Estimates, from a fitted model

Columns: ML-estimated band gap [electron-volts]; ML-estimated Debye temperature Θ_D [K]; ML-estimated isotropic shear modulus [GPa]
Te<sub>5</sub>Si<sub>3</sub> | 2.0 145 9.3
Ga<sub>6</sub>P | 0.9 288 35.9
Nb<sub>0.45</sub>P<sub>0.55</sub>S<sub>2</sub> | 1.7 226 12.6
SrCuSO [#186] | 1.6 302 30.4
Cu<sub>2</sub>ZnSn<sub>0.7</sub>Si<sub>0.3</sub>S<sub>4</sub> | 1.8 321 31.2
CaIrIO<sub>2</sub> | 1.6 215 27.1
Y<sub>2</sub>SeO<sub>2</sub> | 3.7 415 65
Bi<sub>2</sub>Te<sub>2.2</sub>Se<sub>0.8</sub> | 0.24 166 18.8
SnHf0.3Ti0.7Se3 | 0.67 196 19.1
HgCu<sub>1.5</sub>Tl<sub>0.5</sub>SiTe<sub>4</sub> | 0.8 169 17.0
GaAs0.55P0.45 | 2.0 379 50
AgLaKSe<sub>3</sub> | 2.0 189 16.7
Gd2FeGeO6 | 2.3 434 68
Mg<sub>0.93</sub>Zn<sub>0.07</sub>WO<sub>4</sub> [#13] | 4.1 441 65
Tl<sub>2</sub>HgSiS<sub>0.16</sub>Te<sub>3.84</sub> [#121] | 0.77 118 9.4
PbTe<sub>0.99</sub>Br<sub>0.01</sub> | 0.32 168 23.0
Al<sub>0.02</sub>TeGe<sub>0.98</sub> | 0.69 215 20.4
SrSiAg<sub>2</sub>MoS<sub>6</sub> | 1.9 243 21.9
Rb<sub>0.92</sub>Cs<sub>0.08</sub>Zn<sub>2</sub>BCl<sub>2</sub>O<sub>3</sub> | 6.3 232 13.3
H<sub>2</sub>C<sub>4</sub>IO [#15] | 2.6 200 5.9
Ho<sub>4</sub>Fe(SbS<sub>5</sub>)<sub>2</sub> | 1.0 263 28.8
Tl<sub>2</sub>SiSe<sub>0.06</sub>S<sub>2.94</sub> | 2.3 147 8.7
Rb<sub>2</sub>CuSi<sub>2</sub>O<sub>6</sub> | 3.2 355 26.0
Cs3Yb3Zn3TeO11 | 3.4 288 32.6
FeSiSb2 | 0.37 308 47.0
CdAg<sub>2</sub>P<sub>1.85</sub>Sb<sub>0.15</sub>S<sub>6</sub> | 2.4 212 14.6
LiMn<sub>0.95</sub>Ti<sub>0.05</sub>O<sub>2</sub> | 2.0 597 69
CO<sub>2</sub>Br<sub>2</sub>Cl<sub>0.9</sub>I<sub>0.1</sub> [#14] | 2.5 137 4.42
In<sub>2</sub>Bi<sub>3</sub>Se<sub>7</sub>Al<sub>0.03</sub>I<sub>0.97</sub> | 1.2 162 15.7
Mn<sub>3</sub>AgSn<sub>2</sub>O<sub>6</sub> [#15] | 2.3 312 35.0
RbScS<sub>2</sub>O<sub>6</sub> | 5.5 325 19.1
CeOF | 3.1 381 54